Learned estimates of DFT results for materials that may not exist

| Formula | Theory | Remark | Result |
|---|---|---|---|
| film of rhombohedral MgPdF6(01-12) on cubic LaAlO3(100) | ML-r2SCAN+rVV10 with HSE06 band edges | - | VBM of MgPdF6 relative to LaAlO3 -2.19 eV |
| VS2/1L SnSe junction | ML-r2SCAN+rVV10 with HSE06 band edges | this method failed a lab check | Schottky barrier to the conduction band 1.51 eV |
| a-ZrO2 in contact with SiGe | ML-r2SCAN with hybrid band edges, after melting in r2SCAN | this method failed a lab check | CBO (barrier for electrons) 1.46 eV |
| Al2O3-SiO2-SnO2-Y2O3 glass (21 mol% SiO2, 17.7 mol% SnO2 and 8.9 mol% Y2O3, balance Al2O3) | ML-r2SCAN+rVV10 | a learned potential made the glass | ΔEf -3.04 eV per atom |